Estimates, from a fitted model

ML-estimated elastic constant c44 [GPa]:
Ga2Re is 92
Fe0.93S0.1O0.9 is 54
Br2O5 is 11.3
Fe0.9Ni0.1 [Fm-3m, No. 225] is 114
Rb3NaCr2O8 is 13.9
OTeV [Im-3m, No. 229] is 16.6
Y2Pt7 is 94
As3Si2 is 35.5